# A fitted model's guesses for known or invented materials (not simulated directly)

Ir(001) in contact with TiAl-terminated Ti3AlN(001) by ML-r²SCAN+rVV10 (remark: this method failed a lab check) → ideal work of separation (W_sep) 5.65 J/m^2